Surrogate-model predictions

ML-predicted HSE06 run on bixbyite In2O3 (Ia-3), Ca at a site normally held by In with the Ca_In substitutional defect as its nearest neighbour (remark: shallow levels aren't counted) finished: E(+1/0) − E_VBM = 0.64 eV
ML-predicted HSE06 run on m-HfO2, Al on the Hf site next to substitutional K on the Hf sublattice finished: binding energy for E_F pinned at mid-gap = 0.35 eV
surrogate HSE06 run on Si2N2O (Cmc21), complex of a Co interstitial and an extra, interstitial K atom finished: fixed-charge binding energy (q = +3) = -1.15 eV
estimated HSE06 run on bulk hexagonal BN, substitutional Ba on the B site next to the Sc-on-B substitution (remark: shallow levels aren't counted) finished: 0/-1 level, VBM-referenced = 2.67 eV
ML-estimated HSE06 run on HfZrO4 (Pc), vacancy of Hf next to a vacancy of Hf, an ordered alloy (remark: shallow levels aren't counted) finished: (-4/-6) level measured from the valence band maximum = 2.48 eV
ML-predicted HSE06 run on diamond cubic Si, Nb on Si's site next to interstitial K finished: binding energy for Nb_Si(+1) + K_i(+1) → Nb_Si–K_i(+2) = -0.16 eV
ML-predicted HSE06 run on diamond, complex of Zn at a C site and a vacancy on the C site (remark: shallow levels aren't counted) finished: -1/-2 transition level relative to the CBM (downward) = 2.33 eV
estimated HSE06 run on B4 ZnO, 1NN complex of the La-on-Zn substitution with Mg substituting for Zn finished: complex binding energy for total charge +1 = 0.02 eV